Surrogate-model predictions

polar orthorhombic HfO2, Ca_Hf-Lu_Hf complex / ML-HSE06 / binding energy of the pair in charge state -1 0.33 eV
bixbyite In2O3 (Ia-3), vacant O site in the first coordination shell of substitutional Sc on the In site / ML-predicted HSE06 / binding energy (positive if they attract) (Sc_In(0) + v_O(+2) → Sc_In–v_O(+2)) 0.07 eV
beta-Si3N4 (P63/m), O_N-Re_Si complex / surrogate HSE06 / binding energy (Fermi level at the conduction band's bottom) 0 eV
wurtzite GaN, W on Ga's site next to interstitial N / surrogate HSE06 / binding energy (positive if they attract) (Fermi level at the valence band's top) -1.69 eV
zinc-blende ZnTe, B atom occupying a Zn site paired with C in place of one Zn atom / ML-predicted HSE06 / binding energy of the pair in charge state +1 0.42 eV
4H-SiC, 1NN complex of the F_C substitutional defect with an extra Fe atom between lattice sites / estimated HSE06 / fixed-charge binding energy for F_C(+1) + Fe_i(+1) → F_C–Fe_i(+2) 0.67 eV
crystalline InGaZnO4, with Ga and Zn ordered in rows, Y on Ga's site next to Y on In's site / ML-predicted HSE06 / binding energy (positive if they attract) (Fermi level at the conduction band's bottom) 0.05 eV
SiGe, ordered as zinc blende (the real alloy is random), nearest-neighbor pair of interstitial O and a Ni atom at an interstitial site / ML-HSE06 / binding energy associated with Ni_i(0) + O_i(0) → Ni_i–O_i(0) 0.37 eV
2H-WSe2, La in place of one W atom next to an extra, interstitial F atom / ML-estimated HSE06 / association energy for La_W(-2) + F_i(-1) → La_W–F_i(-3) -0.23 eV
fluorite CaF2, complex of Sn substituting for Ca and a V_Ca vacancy / ML-HSE06 / pair binding energy (Sn_Ca(+2) + v_Ca(0) → Sn_Ca–v_Ca(+2)) 0.5 eV
orthorhombic Si2N2O, substitutional W on the Si sublattice beside O on the N site / ML-HSE06 / binding energy (positive if they attract) (O_N(+1) + W_Si(+1) → O_N–W_Si(+2)) -0.43 eV
diamond cubic Si (Fd-3m), phosphorus in place of one silicon atom next to a cobalt atom at an interstitial site / surrogate HSE06 / binding energy (positive if they attract) (P_Si(+1) + Co_i(+1) → P_Si–Co_i(+2)) -0.53 eV